# Output of a DFT surrogate for possibly hypothetical materials (not calculations)

According to ML-r2SCAN, M'-type dysprosium tantalate(1 0 -2) (from the bulk band edges) (remark: 4f levels left out) has a VBM depth below vacuum of 7.5 eV.
At the ML-r²SCAN+rVV10 level, monoclinic HgAsN in C2 (remark: without LO-TO splitting) shows a highest optical phonon frequency at Γ of 1812 cm-1.
According to ML-r2SCAN, NiP on F-terminated diamond(001) has an interface energy per unit area of -2.7 J/m^2.
According to ML-r2SCAN, Zr6PaPd3N6 in P63/mmc has a predicted bandgap of 0.0 eV.
According to ML-r2SCAN, a neutral vacant Al site in cubic In3AlBi4 in P-43m (Al-rich) has an E_form of 1.2 eV.
According to ML-r2SCAN, the a-SiO2/a-HfO2 interface with Cs–Mg oxide interlayer (cation ratio 75:25) (remark: a learned potential made the glass; this method failed a lab check; the HfO2 is largely crystalline) has a ΔVt of -1.87 V.
According to ML-r²SCAN+rVV10, trigonal SrAl2Ge2(0001) in P-3m1 has an E_vac − EF of 4.0 eV.
At the ML model of a dielectric-dependent hybrid+SOC level, KTaO3/Ba0.5Sr0.5TiO3 on KTaO3(001) (remark: this method failed a lab check) shows a ΔEc (Ba0.5Sr0.5TiO3 relative to KTaO3) of -0.1 eV.
At the ML-r2SCAN level, the (110) surface of Mn5SiO12 in Cmmm shows a surface energy σ of 1.4 J/m^2.
According to ML-r²SCAN with HSE06 band edges, interstitial O in trigonal Sc2O2Se in P-3m1 (in the growth that favours it most) (remark: further charges may be stable) has an E_form (EF at midgap) of 1.8 eV.
According to ML-HSE06, orthorhombic Sr2TaMo2NO9 in Pnma has an electronic dielectric constant of 4.0.
At the ML-r²SCAN+U level, monoclinic Al2Cd3In3CuMo3O16 in Cm shows an E_form of -2.0 eV per atom.
According to ML-r2SCAN, tetragonal BaCu2As2(1 0 3) in I4/mmm has a surface energy σ of 0.5 J/m^2.
According to ML-r2SCAN, cubic LaHf2(2 1 1) in Fd-3m has a surface energy σ of 1.3 J/m^2.
At the ML-r²SCAN+rVV10 level, the Al-ended aluminium diboride-structured aluminum diboride (10−14)–rhodium(111) interface (remark: this method failed a lab check) shows a work of separation (WoS) of 4.1 J/m^2.
At the ML-r²SCAN+rVV10 level, a-Sn0.33In0.32As0.35 (remark: a learned potential made the glass) shows a formation energy of -0.1 eV per atom.
At the ML-HSE06 level, triclinic C24H22Cl2ZnN6O2 in P-1 shows a predicted bandgap of 3.5 eV.
At the ML-RPBE level, the (210) surface of CaLaMnSn2Au3 in Pbam shows a RPBE ΔE_ads(*H) of -0.1 eV.
At the ML-r²SCAN+rVV10 level, amorphous Hf55Ti45 oxynitride with 21% N (remark: a learned potential made the glass) shows a mass per unit volume of 7.4 g/cm³.
At the ML model of the study of adsorption in HSE06+D4 (starting from r²SCAN+rVV10's structures) level, tetragonal LaPt2Zn2(1 0 5) in I4/mmm shows an O adsorption energy (HSE06+D4) of -1.1 eV.
According to ML-r²SCAN+rVV10, 2L-LaAgAs2Se6 (remark: this method failed a lab check) has an interlayer separation energy of 0.29 J/m^2.
According to ML-r²SCANh, orthorhombic BaSi2W4O15 in Pna21 has a static relative permittivity of 17.
According to ML-r2SCAN, Mg dissolved in Cu at 700 K has a ΔG_seg at grain boundaries of -0.5 eV.
At the ML-HSE06+SOC level, InxGa1−xAs (x = 0.375)/In0.4375Al0.5625As0.25P0.75, coherently strained to (001)-oriented In0.4375Ga0.5625As (remark: this method failed a lab check) shows a ΔEv (In0.375Ga0.625As relative to In0.4375Al0.5625As0.25P0.75) of 0.5 eV.